Machine-learning estimates, not calculations

4H-SiC, nearest-neighbour pair of the Mg_Si substitutional defect and the Si_C substitutional defect by ML-HSE06 (remark: shallow levels aren't counted) → transition level below conduction band (+2/0) 2.22 eV
HfO2, P_O with a neighbouring V_O, q = -1, polar orthorhombic by ML-estimated r2SCAN → long-range migration barrier 2.82 eV
α-Al2O3, zinc substituting for aluminum beside substitutional tantalum on the aluminum sublattice by surrogate HSE06 → binding energy (attraction positive) for Ta_Al(+1) + Zn_Al(-1) → Ta_Al–Zn_Al(0) 0.67 eV
InGaZnO4 [P2/m], 1NN complex of one Ti atom in place of a host In atom with the In vacancy, an ordered alloy by ML-estimated HSE06 → binding energy (positive if they attract) (Ti_In(+1) + v_In(-3) → Ti_In–v_In(-2)) 1.39 eV
monoclinic ZrO2 [P21/c], Sb on Zr's site next to interstitial vanadium (V, which isn't a vacancy) by ML-estimated HSE06 (remark: shallow levels aren't counted) → (3+/2+) thermodynamic transition level above the valence band edge 2.86 eV
SiO2 [P3221], C in interstitial configuration in the -2 charge state, α-quartz by surrogate HSE06 → migration energy 2.08 eV
HfZrO4 [Pc], complex of Be substituting for Hf and Si at a site normally held by Zr at nearest-neighbour separation, an ordered alloy by ML-predicted HSE06 → binding energy with pair and constituents neutral 1.13 eV
wurtzite AlN, complex of scandium in place of one aluminum atom and zirconium at an aluminum site by ML-predicted HSE06 → binding energy for Sc_Al(0) + Zr_Al(-1) → Sc_Al–Zr_Al(-1) 0.58 eV
β-Ga2O3 [C2/m], W on Ga's site next to interstitial Ga by ML-estimated HSE06 → energy gain upon W_Ga(0) + Ga_i(+1) → W_Ga–Ga_i(+1) 0.88 eV